Formula  Theory  Result
F-43m HfPdSn(110) on P-31m CdAs2O6(10-12), fit 2  ML-r²SCAN+rVV10 with HSE06 band edges  barrier height for holes going from HfPdSn to CdAs₂O₆ 3.70 eV
rock-salt LiF (100)/cubic ZrO₂ (110) heterostructure  ML-r²SCAN+rVV10 with HSE06 band edges  barrier height for holes going from LiF to ZrO₂ -3.38 eV